According to ML-r²SCAN+rVV10, K2GaPuCl6 in R3 has a distance to the next conduction band of its spin of 0.04 eV. According to ML-DFT-HSE06, AuAgI2Br2 in P21/c, No. 14 has a predicted least direct gap of 1.36 eV. At the ML-r²SCAN+rVV10 level, InSe2 in Fmm2, No. 42 shows a gap slope with pressure of 4 meV/GPa. At the ML-r²SCAN+rVV10 shifted to the HSE06 gap level, C9H11GeO3W in P21/m shows a birefringence at 589 nm of 0.150. According to ML-r²SCAN + SOC, ThK2SeS2 in C2/m, No. 12 has a conduction spin splitting coefficient α of 0.0000 eV Å. At the ML-r²SCAN+rVV10 and r²SCAN level, GeHAsO4 in P1, No. 1 shows a total infrared intensity of 6285 km/mol. According to ML-DFT-r2SCAN, GeNb2O6 in Cc, No. 9 has a largest longitudinal g of 26 mV m/N. At the ML-r²SCAN shifted to the HSE06 gap + SOC level, InCsF4 in P21/m, No. 11 shows a birefringence at long wavelengths of 0.0212. At the ML-DFT-r2SCAN level, Ga2ZrO5 in Pbam (at 300 K) shows a lattice thermal conductivity in 100 nm grains of 3.05 W/(m K). At the ML-r²SCAN+U level, Tl2VO8P2 in P4bm, No. 100 shows a predicted least direct gap of 2.58 eV. According to ML-r²SCAN+U, NiZn4O5 in P3m1, No. 156 has an elastic constant (C13) of 115 GPa. At the ML-DFT-r2SCAN level, Au2Mn4Sc3Zr3Y6 in Pmm2, No. 25 shows a size of the spin polarisation at Fermi level of 0.6 %.